Estimates for ideal, clean interfaces

- P63/mmc Ti3SiC2(0001)/Fm-3m Pd(111): estimated r²SCAN+rVV10 work of separation 5.64 J/m²